| Crystal | Symmetry | Case | Functional | Work function [eV] |
|---|---|---|---|---|
| Sc8CSe3S3 | R-3m | (0001) surface | ML-r2SCAN+D4 | 4.40 |
| CaAgAu2Ga2 | P-3m1 | (10-10) surface | ML-r2SCAN | 4.07 |
| Ge4MoAs3Ir3 | I4/mcm | (1 0 0) surface | ML-r2SCAN | 4.82 |
| MgFe4B4 | P42/n | (1 1 0) surface | ML-r2SCAN | 3.65 |
| PbTaS3 | Pnma | (013) surface | ML-r2SCAN | 4.51 |
| Sm2CTe | P63/mmc | (10-12) surface | ML-r2SCAN+rVV10 | 2.75 |
| ScRh2Ga | Fm-3m | (100) surface | ML-r2SCAN | 3.63 |
| YRuGe | P4/nmm | (1 0 2) surface | ML-r2SCAN | 3.81 |
| Ti6WFe5 | Immm | (0 0 1) surface | ML-r2SCAN | 4.42 |
| Cs2CaP | P4/nmm | (001) surface | ML-r2SCAN | 2.02 |
| NbCo | Cmme | (0 1 0) surface | ML-r2SCAN | 4.27 |
| Nd2InGe2 | P4/mbm | (3 1 0) surface | ML-r2SCAN | 3.63 |
| Fe3Mn | Fm-3m | (110) surface | ML-r2SCAN | 4.63 |
| TiPbSi | P63/mmc | (11-22) surface | ML-r2SCAN | 4.14 |
| Bi4Te2S | R-3m | (0001) surface | ML-r2SCAN+rVV10 | 4.54 |
| Sc4Ir7Si6 | Im-3m | (1 0 0) surface | ML-r2SCAN | 4.01 |